Estimated by a model fitted to DFT

tetragonal Sn (110) with an orthorhombic Nb2C (011) overlayer / ML-r2SCAN+rVV10 / work of separation W_sep: 2.3 J/m2
I41/amd Mo2N(101) on P-6m2 NbN(10-10) / ML-r2SCAN+rVV10 / work of separation W_sep: 3.4 J/m2
P63/mmc PtSb(10-11) on Im-3m Na(110) / ML-r2SCAN+rVV10 / work of separation W_sep: 1.6 J/m2
body-centered cubic W (110) with a tetragonal CuAl2 (110) overlayer / ML-r2SCAN+rVV10 / work of separation W_sep: 4.1 J/m2
tetragonal VNi3 (101) with an orthorhombic MoGe2 (001) overlayer / ML-r2SCAN+rVV10 / work of separation W_sep: 4.5 J/m2
trigonal NiTe2 (0001) with a cubic LaB6 (111) overlayer / ML-r2SCAN+rVV10 / work of separation W_sep: 0.7 J/m2
La (111) coating on Mg-terminated KMgF3 (001) (cubic perovskite structure) / ML-r2SCAN+rVV10 (remark: this method failed a lab check: a work of adhesion's change between two substrates) / work of separation W_sep: 0.6 J/m2
Pb (001) coating on Ta3N5 (011) (pseudobrookite structure) / ML-r2SCAN+rVV10 (remark: this method failed its lab check) / work of separation W_sep: 0.7 J/m2
body-centered cubic V (110) with a hexagonal LaZn5 (11-21) overlayer / ML-r2SCAN+rVV10 / work of separation W_sep: 3.2 J/m2
WC-type ZrTe (11-20) with a body-centered cubic Na (110) overlayer / ML-r2SCAN+rVV10 / work of separation W_sep: 0.7 J/m2
orthorhombic SrH2 (011) with a SnSe (010) [Cmcm] overlayer / ML-r2SCAN+rVV10 / work of separation W_sep: 0.6 J/m2
Rh(001) on LaInO3(010) (orthorhombic perovskite structure) / ML-r2SCAN+rVV10 (remark: this method failed a lab check: a work of adhesion's change between two substrates) / work of separation W_sep: 2.4 J/m2
rhombohedral AlF3 (01-12) with an orthorhombic Cs2P3 (001) overlayer / ML-r2SCAN+rVV10 / work of separation W_sep: 0.3 J/m2
F-43m LiZnN(110) on P4mm BaTiO3(110) / ML-r2SCAN+rVV10 / work of separation W_sep: 1.2 J/m2
orthorhombic Sr2Si (001) with a hexagonal Nd (0001) overlayer / ML-r2SCAN+rVV10 (remark: this method failed a lab check: work of separation) / work of separation W_sep: 1.2 J/m2
tetragonal Cu2CdSiTe4 (103) with a tetragonal FePt (001) overlayer / ML-r2SCAN+rVV10 (remark: this method failed a lab check: work of separation) / work of separation W_sep: 2.6 J/m2
Pm-3m Ba3SnO(110) on P63/mmc MnAs(10-10) / ML-r2SCAN+rVV10 / work of separation W_sep: 1 J/m2
orthorhombic Sr2SnS4 (100) with a cubic LaRh2 (110) overlayer / ML-r2SCAN+rVV10 (remark: this method failed a lab check: work of separation) / work of separation W_sep: 1.5 J/m2
cubic CoSi (110) with a tetragonal WSi2 (101) overlayer / ML-r2SCAN+rVV10 / work of separation W_sep: 3.5 J/m2
I4/mcm Ni2B(211) on Pm-3m YMg(110) / ML-r2SCAN+rVV10 / work of separation W_sep: 3.7 J/m2
orthorhombic In4Te3 (010) with a cubic SrCl2 (111) overlayer / ML-r2SCAN+rVV10 / work of separation W_sep: 0.2 J/m2
Fm-3m ScSb(100) on Fddd TiSi2(001) / ML-r2SCAN+rVV10 / work of separation W_sep: 1.7 J/m2
Pnma Ru2Si(010) on Pm-3m Sr3BiN(110) / ML-r2SCAN+rVV10 (remark: this method failed a lab check: work of separation) / work of separation W_sep: 1.2 J/m2
tetragonal AlInAs2 (112) [zincblende (110)] with a cubic TbHg (110) overlayer / ML-r2SCAN+rVV10 (remark: this method failed a lab check: work of separation) / work of separation W_sep: 1.6 J/m2